AsCa2MgSb in Cmc2_1 was studied in ML-r2SCAN and r2SCAN+rVV10, where its low-frequency dielectric constant equals 15.
Within ML-r2SCAN+U and HSE06, F18Mn3Tl4Zr2 in Cmcm is found to have a low-frequency dielectric constant of 18.
KP2S7Sm in P2_1/c was studied in ML-r2SCAN and r2SCAN+rVV10, where its low-frequency dielectric constant equals 9.
Sc2CoSn2F13 in P21/m was studied in ML-r2SCAN+U and HSE06, where its low-frequency dielectric constant equals 15.
Ca2Cl2Mg3O4 in I4/mmm was studied in ML-PBEsol+U, where its low-frequency dielectric constant equals 12.
Cu8Lu3O16 in P-4 was studied in ML-r2SCAN+U and PBEsol+U, where its low-frequency dielectric constant equals 18.
Within ML-r²SCAN, InAs3O9 in Cc is found to have a low-frequency dielectric constant of 7.
Within ML-r2SCAN+U, Mg2O3Zn in Fddd is found to have a low-frequency dielectric constant of 13.
Within ML-r²SCAN, Cs2FO4SrTa in P1 is found to have a low-frequency dielectric constant of 9.
Bi4S3Te3 in R-3m was studied in ML-r2SCAN+rVV10 and HSE06, where its low-frequency dielectric constant equals 65.
Within ML-r2SCAN+U and HSE06, TiNpO3 in R3c is found to have a low-frequency dielectric constant of 28.
Within ML-r2SCAN+U and HSE06, Ti16Al2Ag2Sb4O45 in R3m is found to have a low-frequency dielectric constant of 36.
Within ML-r²SCAN, Ag3FO4Se in P-43m is found to have a low-frequency dielectric constant of 9.
Ba6N3Cl2F in R3m was studied in ML-r2SCAN and r2SCAN+rVV10, where its low-frequency dielectric constant equals 29.
Within ML-r2SCAN and r2SCAN+rVV10, MgNbRuGa in F-43m is found to have a low-frequency dielectric constant of 48.
FeO5SrV in Pbam was studied in ML-r2SCAN+U, with HSE06's ε∞, where its low-frequency dielectric constant equals 15.
HgTe2Zn in I-42d was studied in ML-r2SCAN and r2SCAN+rVV10, where its low-frequency dielectric constant equals 16.
Cd2Mg2Se3Te in C2 was studied in ML-HSEsol, where its low-frequency dielectric constant equals 8.
Within ML-r2SCAN and r2SCAN+rVV10, BrNSr2 in R-3m is found to have a low-frequency dielectric constant of 13.
CdHfO3 in P-31m was studied in ML-r²SCAN, where its low-frequency dielectric constant equals 17.
Within ML-r²SCAN, CsF in Fm-3m is found to have a low-frequency dielectric constant of 8.
Within ML-r²SCAN, F2O2Ra2 in C2/m is found to have a low-frequency dielectric constant of 10.
CdFr2GeS4 in P1 was studied in ML-r2SCANh, where its low-frequency dielectric constant equals 8.
Within ML-r²SCAN, BiGaPd2Zr2 in I-42d is found to have a low-frequency dielectric constant of 25.